## Nd4Ga3Te8 (space group P-42m)
ML-r2SCAN results
modulus of rigidity: 26 GPa

## Cu3Ge (space group Pmmn), (001) surface
ML-RPBE results
RPBE-calculated carbon adsorption energy ΔE_C*: 3.7 eV